Properties predicted by machine learning for materials that may not exist.

formula; symmetry; case; method; remark; result
KBa3TaO6; R-3c; -; ML-HSE06 hybrid DFT; -; estimated bandgap energy 4.96 eV
tetragonal La2O2Te(101) covered by β-TeO3(01-12); -; -; ML-r²SCAN+rVV10 with HSE06 band edges; -; valence-band offset (film minus the substrate) -2.85 eV
Sr0.5Ba0.5ZrO3/BaTiO3 interface, strained to SrTiO3 (001); -; -; an ML model of a dielectric-dependent hybrid + SOC; this method failed a lab check; conduction-band offset (second layer minus the first layer) -1.53 eV
Al3Cu2BiTe7Se3; C2/m; -; ML-r²SCAN+rVV10; -; formation energy from the elements -0.40 eV/atom
SrMg3SiN4; I41/a; Li on Mg's site; ML-r²SCAN with HSE06 band edges; further charges may be stable; acceptor ionization energy (0/-) 0.72 eV
Zr0.4Nb0.3La0.19Si0.11O2.055 glass; -; -; ML-r2SCAN meta-GGA; a learned potential made the glass; static dielectric constant 20.9
CuGa2/6H-SiC(0001); -; -; ML-r²SCAN with HSE06 band edges; this method failed a lab check; n-type SBH 1.21 eV
amorphous Si83Sb17 oxide; -; -; ML-r²SCAN+rVV10; a learned potential made the glass; mass per unit volume 2.80 g/cc
Sc2ZnN; Cmcm; -; ML-r²SCAN, quasi-harmonic to first order; -; α_V/3 at 300 K (r2SCAN) 10.6 10⁻⁶/K
amorphous Zr0.9Ti0.1B1.22N0.52 on GaN; -; -; ML-r²SCAN with hybrid band edges; "a learned potential made the glass; this method failed a lab check"; conduction-band offset (insulator minus the semiconductor) 0.60 eV
Al0.125Ga0.875As/MgS0.1875Se0.8125 on GaAs(110); -; -; ML-HSE06 + SOC; this method failed a lab check; valence-band offset (first layer minus the second layer) 1.87 eV
cubic ZnGa2O4(110)/cubic SrTe(100), lattice match 2; -; -; ML-r²SCAN+rVV10; this method failed a lab check; W_sep 0.91 J/m^2